Machine-learning estimates, not calculations

Task: estimate the ML-estimated r2SCAN+rVV10 result for PtCoO2(0001) with a PdHg(101) overlayer.
Answer: work of separation (WoS) 3.9 J/m2

Q: What does ML-estimated r2SCAN+rVV10 give for zirconium digermanide (010) with a Hf3Ge(110) overlayer?
A: The work of separation (WoS) is 4.5 J/m2.

Q: What does ML-estimated r2SCAN+rVV10 give for R3m Sb2TeSe2(0001) on Pca21 HfO2(100)?
A: The work of separation (WoS) is 0.3 J/m2.

Task: estimate the ML-estimated r2SCAN+rVV10 result for the B-type pentoxide-type tantalum pentoxide (100)–potassium(110) interface (remark: this method failed a lab check: a work of adhesion's change between two substrates).
Answer: interfacial cleavage energy 0.8 J/m2

Q: What does ML-estimated r2SCAN+rVV10 give for rubidium auride (110) with a hafnium(10-11) overlayer (remark: this method failed a lab check: work of separation)?
A: The work of separation (WoS) is 1.9 J/m2.

Q: What does ML-estimated r2SCAN+rVV10 give for the Ti-ended Mn5Si3-type pentatitanium trisilicide (10−11)–AgMg(110) interface (remark: this method has passed no lab check, and failed one on pairs that react)?
A: The interfacial cleavage energy is 2.3 J/m2.

Q: What does ML-estimated r2SCAN+rVV10 give for calcium hydride iodide (001) with an indium monosulfide (100) overlayer?
A: The work of separation (WoS) is 0.2 J/m2.

Task: estimate the ML-estimated r2SCAN+rVV10 result for calcium fluoride (111) with a nickel titanate (0001) overlayer.
Answer: work of separation (WoS) 0.8 J/m2

Task: estimate the ML-estimated r2SCAN+rVV10 result for silver hexafluoroantimonate (110) with a cubic hafnium oxide (110) overlayer.
Answer: work of separation (WoS) 0.8 J/m2

Task: estimate the ML-estimated r2SCAN+rVV10 result for Rb2HgO2(001) with a copper indium diselenide (101) overlayer.
Answer: work of separation (WoS) 0.2 J/m2

Q: What does ML-estimated r2SCAN+rVV10 give for PtCoO2(0001) with a niobium digermanide (10-11) overlayer?
A: The work of separation (WoS) is 5.1 J/m2.

Q: What does ML-estimated r2SCAN+rVV10 give for ZrPtGe(100) with a titanium trialuminide (001) overlayer?
A: The work of separation (WoS) is 3.8 J/m2.

Task: estimate the ML-estimated r2SCAN+rVV10 result for bismuth dioxide (111) with a beryllium(0001) overlayer (remark: this method failed a lab check: work of separation).
Answer: work of separation (WoS) 5.2 J/m2

Q: What does ML-estimated r2SCAN+rVV10 give for thallium bismuth telluride (0001) with an yttrium tantalate (010) overlayer?
A: The work of separation (WoS) is 0.3 J/m2.

Task: estimate the ML-estimated r2SCAN+rVV10 result for P63/mmc Ti2InN(0001) on P-62m Pd2Si(0001).
Answer: work of separation (WoS) 4.2 J/m2

Task: estimate the ML-estimated r2SCAN+rVV10 result for phosphorus pentoxide (100) with a Ba2ZrS4(001) overlayer.
Answer: work of separation (WoS) 0.3 J/m2

Q: What does ML-estimated r2SCAN+rVV10 give for Cmcm NbB(001) on Pnma BaSi2O5(100) (remark: this method failed a lab check: work of separation)?
A: The work of separation (WoS) is 0.8 J/m2.

Task: estimate the ML-estimated r2SCAN+rVV10 result for Mg3Nb6O11(0001) with a tantalum nitride (11-20) [P-6m2] overlayer (remark: this method failed a lab check: work of separation).
Answer: work of separation (WoS) 2.3 J/m2

Q: What does ML-estimated r2SCAN+rVV10 give for RbNdS2(10-14) with a zirconium disilicide (021) overlayer (remark: this method failed a lab check: work of separation)?
A: The work of separation (WoS) is 0.6 J/m2.

Q: What does ML-estimated r2SCAN+rVV10 give for RuAl(110) on N-ended TaN(0001) (tungsten carbide structure) (remark: this method has passed no lab check, and failed one on pairs that react)?
A: The interfacial cleavage energy is 4 J/m2.

Task: estimate the ML-estimated r2SCAN+rVV10 result for thorium oxysulfide (001) with a cobalt monoboride (110) overlayer (remark: this method failed a lab check: work of separation).
Answer: work of separation (WoS) 1.5 J/m2

Task: estimate the ML-estimated r2SCAN+rVV10 result for P63/mmc SrIn2P2(0001) on P-3m1 CaZn2As2(0001).
Answer: work of separation (WoS) 1.3 J/m2

Q: What does ML-estimated r2SCAN+rVV10 give for Ce(111) on YF3(010) (β-YF3 structure) (remark: this method failed a lab check: a work of adhesion's change between two substrates)?
A: The interfacial cleavage energy is 0.7 J/m2.

Task: estimate the ML-estimated r2SCAN+rVV10 result for hexagonal silicon nitride (10-10) with a CaCd2P2(0001) overlayer.
Answer: work of separation (WoS) 1.7 J/m2

Task: estimate the ML-estimated r2SCAN+rVV10 result for Ge4As2Te7(0001) with a vanadium diboride (10-12) overlayer (remark: this method failed a lab check: work of separation).
Answer: work of separation (WoS) 1.9 J/m2

Task: estimate the ML-estimated r2SCAN+rVV10 result for P63/mmc NiAs(10-10) on P-421m BaS3(001) (remark: this method failed a lab check: work of separation).
Answer: work of separation (WoS) 0.7 J/m2

Task: estimate the ML-estimated r2SCAN+rVV10 result for magnesium(10-10) with an erbium antimonide (100) overlayer.
Answer: work of separation (WoS) 1.1 J/m2

Q: What does ML-estimated r2SCAN+rVV10 give for Pd16S7(110) with a tungsten monoboride (112) overlayer?
A: The work of separation (WoS) is 3.1 J/m2.

Task: estimate the ML-estimated r2SCAN+rVV10 result for Pm-3m HoHg(111) on Cmce Ga(100).
Answer: work of separation (WoS) 2.2 J/m2

Q: What does ML-estimated r2SCAN+rVV10 give for RbTmS2(10-14) with a CuAu(001) overlayer (remark: this method failed a lab check: work of separation)?
A: The work of separation (WoS) is 1.4 J/m2.

Task: estimate the ML-estimated r2SCAN+rVV10 result for R-3c NaNO3(10-11) on P21 HfZrO4(102) [ferroelectric hafnia (210)].
Answer: work of separation (WoS) 0.9 J/m2

Task: estimate the ML-estimated r2SCAN+rVV10 result for tin sesquisulfide (001) with a BiTi8O7(010) overlayer (remark: this method failed a lab check: work of separation).
Answer: work of separation (WoS) 0.9 J/m2